Machine-learning estimates, not calculations

## monoclinic HfO2 (P21/c), Cd_Hf-F_O complex
ML-predicted HSE06 results
remark: shallow levels aren't counted
+1/0 level relative to the VBM: 0.82 eV

## zinc-blende GaAs, first-neighbour pair formed by substitutional Nb on the Ga site and C occupying one Ga site
ML-HSE06 results
binding energy (positive if they attract) (between neutral defects): 0.37 eV

## SiC (P63mc), vacancy-mediated magnesium diffusion, 4H, on C's site, paired with a vacancy of C, charge +2
ML-r2SCAN results
migration barrier: 5.01 eV

## wurtzite AlN, V_N-V_N pair
ML-HSE06 results
remark: shallow levels aren't counted
+3/+2 charge-state transition energy above the VBM: 0.57 eV

## Hf0.5Zr0.5O2 in hafnia's polar orthorhombic form, with Hf and Zr in alternate (001) planes, complex of the Mn_Zr substitutional defect and the Zr vacancy at nearest-neighbour separation
ML-predicted HSE06 results
binding energy with the Fermi level at the conduction band's bottom: -1.51 eV

## alpha-Al2O3, Fe atom at an interstitial site beside a Zr atom occupying an Al site
surrogate HSE06 results
complex binding energy for total charge +1: 0.83 eV

## α-quartz SiO2, substitutional Ba on the Si sublattice next to Sn in place of one Si atom
estimated HSE06 results
remark: shallow levels aren't counted
+2/+1 charge-state transition energy above the VBM: 0.49 eV

## monoclinic ZrO2 (P21/c), Sc at a site normally held by Zr adjacent to the Li_i defect
ML-HSE06 results
complex binding energy for total charge 0: 0.48 eV

## h-BN, W substituting for B and the W-on-B substitution side by side
estimated HSE06 results
charge-conserving binding energy for W_B(-1) + W_B(-1) → W_B–W_B(-2): 1.3 eV

## tetragonal SrTiO3, nearest-neighbour configuration of substitutional Cd on the Sr site and interstitial Cr
estimated HSE06 results
binding energy for Cd_Sr(0) + Cr_i(+3) + h⁺ → Cd_Sr–Cr_i(+4): 0.53 eV

## diamond cubic Si (Fd-3m), Ag_Si substitution next to a Cu atom at an interstitial site
ML-predicted HSE06 results
binding energy with pair and constituents neutral: 1.23 eV

## wurtzite GaN, substitutional manganese on the gallium sublattice paired with a carbon interstitial
surrogate HSE06 results
pair binding energy (Mn_Ga(0) + C_i(+2) → Mn_Ga–C_i(+2)): 0.84 eV

## bixbyite In2O3, interstitial Fe next to interstitial N
ML-HSE06 results
energy lowering upon pairing, Fe_i(+1) + N_i(0) → Fe_i–N_i(+1): 1.42 eV

## wurtzite ZnO, nearest-neighbor pair of Sc substituting for Zn and substitutional Cl on the O sublattice
ML-HSE06 results
neutral binding energy: -0.75 eV